These calculated values have been blurred a little, so none is exact

Formula	Symmetry	Case	Method	Remark	Result
polar orthorhombic HfO₂	Pca2₁	Sr atom occupying a Hf lattice site	approximate HSE06	the host may rearrange around Sr_Hf(+2); the host may rearrange around Sr_Hf(+1)	ε(+2/+1) − Ev 0.55 eV
zinc-blende BAs	-	diffusion of interstitial Co, 1+ charge state, unpaired electrons: 2	approximate HSE06	-	migration barrier in all three dimensions 2.34 eV
3C-SiC	F4̄3m	defect pair of the C vacancy and the C vacancy	approximate HSE06	-	Ec − ε(+3/+2) 1.93 eV
wurtzite GaN	-	diffusion of interstitial Ni, neutral charge state	approximate r²SCAN	-	(0 0 1) in-plane migration barrier 0.92 eV
zinc-blende GaAs	F-43m	vacancy of As next to a vacancy of Ga	approximate HSE06	v_As can rearrange into a lower defect; v_Ga can rearrange into a lower defect	complex binding energy (positive if bound) for neutral defects 2.74 eV
HfZrO4	Pc	La on Zr's site next to Y on Hf's site, an ordered alloy	approximate HSE06	the host may rearrange around La_Zr–Y_Hf(+2); the host may rearrange around La_Zr–Y_Hf(+1)	Ec − ε(+2/+1) 5.35 eV
hexagonal La₂O₃	-	diffusion of interstitial In, 3+ charge state	approximate r²SCAN	The lowest form's or the saddle's largest moves, in the smaller cell and then in HSE06, add up to over 0.8 Å, so HSE06's value is less sure	(0 0 1) in-plane migration barrier 1.35 eV
β-Si₃N₄	P6₃/m	defect pair of a Ti atom occupying a Si lattice site and a Si antisite on the N site	approximate HSE06	some electrons of Si_N–Ti_Si(-3) may be the host's own; some electrons of Si_N–Ti_Si(-4) may be the host's own; Si_N–Ti_Si(-4) may not be converged	ε(-3/-4) − Ev 5.77 eV
wurtzite AlN	P63mc	Si on Al's site next to a vacancy of N	approximate HSE06	-	complex binding energy (positive if bound) for Si_Al (q = +1) + V_N (q = -1) → (Si_Al–V_N) (q = 0) 1.26 eV
zinc-blende BN	-	diffusion of interstitial Ni, 2+ charge state, unpaired electrons: 2	approximate r²SCAN	-	migration barrier in all three dimensions 1.84 eV
zinc-blende GaSb	-	defect pair of a Ga antisite on the Sb site and a Be atom occupying a Ga lattice site	approximate HSE06	-	ε(-1/-3) − Ev 0.9 eV
bixbyite Sc₂O₃	-	diffusion of the B_Sc-V_Sc complex, 3- charge state	approximate r²SCAN	-	migration barrier in all three dimensions 2.88 eV